{"formula": "Lu2TaSe6", "sg": "C2/m", "xc": "ML-r²SCAN+rVV10", "estimated band gap [eV]": 0.00}
{"formula": "Sr2RuGa3", "sg": "P63/mmc", "xc": "ML-DFT-r2SCAN", "estimated band gap [eV]": 0.00}
{"formula": "Pt2AgZn3", "sg": "P4/mmm", "xc": "ML-DFT-r2SCAN", "estimated band gap [eV]": 0.00}
{"formula": "ZnBeAlPN4", "sg": "Pc", "xc": "ML-DFT-r2SCAN", "estimated band gap [eV]": 4.91}
{"formula": "RbSn3Bi7Pt7", "sg": "P42nm", "xc": "ML-r²SCAN+rVV10", "estimated band gap [eV]": 0.00}
{"formula": "La3Au2Zn4", "sg": "C2/m", "xc": "ML-DFT-r2SCAN", "estimated band gap [eV]": 0.00}
{"formula": "Mn2BiAs", "sg": "Pnma", "xc": "ML-DFT-r2SCAN", "estimated band gap [eV]": 0.00}
{"formula": "CaCr5S8", "sg": "F-43m", "xc": "ML-DFT-r2SCAN", "estimated band gap [eV]": 0.00}
{"formula": "Na6Be8O11", "sg": "P-1", "xc": "ML-r²SCAN+U", "estimated band gap [eV]": 4.27}
{"formula": "CaZn3Br6", "sg": "P21/m", "xc": "ML-r²SCAN+rVV10", "estimated band gap [eV]": 2.96}
{"formula": "ZnAs2Cl2", "sg": "R-3m", "xc": "ML-r²SCAN+rVV10", "estimated band gap [eV]": 1.67}
{"formula": "AgHg2AuTe4", "sg": "I-42m", "xc": "ML-r²SCAN+rVV10", "estimated band gap [eV]": 0.00}